Neural-network predictions (not calculations).

Formula & Space group & Functional & Reflectance in the transparent region below the gap \\
\hline
AgHgF6 & R-3, no. 148 & ML-HSE06 & 0.147 \\
MnTePb2Se2 & R32 & ML-HSE06 & 0.329 \\
Sr2(Se2O5)(SeO3) & P-1 & ML-r²SCAN & 0.070 \\
K2ZrGeS5 & P4/nmm, no. 129 & ML-r²SCAN & 0.139 \\
Mg3P3N7 & P2/c, no. 13 & ML-HSE06 & 0.107 \\
BaNbTcO7 & P21, no. 4 & ML-r²SCAN and HSE06 & 0.092 \\
Sr3SnTeS4 & Cmcm, no. 63 & ML-r²SCAN and r²SCAN+rVV10 & 0.145 \\
As7Te10 & R32, no. 155 & ML-r²SCAN and r²SCAN+rVV10 & 0.430 \\
LuGa2AgP4O15 & P2, no. 3 & ML-r²SCAN & 0.0653 \\
Ca(OH)2 & Pnma, no. 62 & ML-HSE06 & 0.0547 \\
PbGaO(BO3) & Pnma, no. 62 & ML-r²SCAN and r²SCAN+rVV10 & 0.114 \\
V2Cu(BaSO3)2(SO3)2 & P-1, no. 2 & ML-r²SCAN and HSE06 & 0.083 \\